formula & space group & method & elastic stiffness C66 [GPa] \\
\hline
ZnInTlTeS3 & P1 & ML-r²SCAN+rVV10 & 21.0 \\